Estimates, from a fitted model

# ML-estimated thermal conductivity [W m⁻¹ K⁻¹]; ML-estimated melting temperature [K]; ML-estimated bulk modulus [gigapascals]; ML-estimated enthalpy of formation [eV/atom]; ML-estimated volume per atom [Å³ per atom]
PrFeSe2O = 1.60 1408 69 -1.8 19.45
KYH2O2 = 2.77 1132 48 -2.0 14.21
Ge0.9Si2.1N3.71O0.22 (Fd-3m) = 17.9 1889 230 -1.0 10.45
BaMnS3 = 1.00 1351 48 -1.5 23.2
ZrNiTe = 7.0 1680 79 -0.74 20.1
MnS1.8Te0.2 = 2.03 1161 53 -0.69 20.1
CdSnP0.4As1.6 = 2.89 953 59 -0.16 27.2
ZrN0.374B0.561 = 31.4 2618 190 -1.3 13.49
Mg3AlSb3 (magnesium aluminum antimonide) = 2.51 1039 40 -0.38 28.0
Ta5CuO8 (tantalum copper oxide) = 4.67 2088 220 -2.4 11.59
CsLaI3Br = 0.460 914 12 -1.9 44.5
BaSbH4O5F = 1.18 921 41 -1.8 11.39
cubic MgCrSb (magnesium chromium antimonide) (F-43m) = 3.77 1301 55 -0.28 20.8
Sr4BiB3O10 = 1.20 1542 71 -2.8 13.80
CuH2C2S6 = 1.84 489 14 0.00 18.25
Bi2Ca2Te3O2 = 1.12 1251 41 -1.4 25.9
Cs4GeCl6 = 0.354 766 13 -1.9 35.9
La4BC2Br3 = 3.45 1493 56 -1.4 24.0
KTlZrO3 = 1.45 1373 56 -2.5 17.70
LiAlS2 (lithium aluminum disulfide) = 10.4 1498 50 -1.5 19.69
cubic Hf3Ni3N4 (hafnium nickel nitride) (I-43d) = 7.1 2173 240 -1.2 10.79
Y0.42Zr0.58O1.926 (yttrium zirconium oxide) = 2.49 2570 170 -3.8 12.79
KPrTi2O6 (potassium praseodymium titanium oxide) = 2.51 1923 150 -3.3 12.16
Zr3CdAs6Ni3 = 6.9 1451 120 -0.74 17.41
Mn0.97Fe0.02Mg0.0048Ag0.0002CO3 = 4.58 1302 110 -1.8 10.28
ScCuSe2 (scandium copper selenide) = 2.16 1495 64 -1.3 20.8
tetragonal InAlCdSe4 (indium aluminum cadmium selenide) (I-4) = 1.48 1296 37 -0.8 26.9
KCaF3 (potassium calcium fluoride) = 4.44 1409 50 -3.7 16.75
Al7C3 = 18.0 1866 140 -0.16 12.52
GeTe2As3 = 1.24 796 40 -0.11 25.2
Ru4P3 (ruthenium phosphide) = 11.7 1755 220 -0.55 13.42
SbF5 (P63/mmc) = 2.40 350 13 -2.3 15.18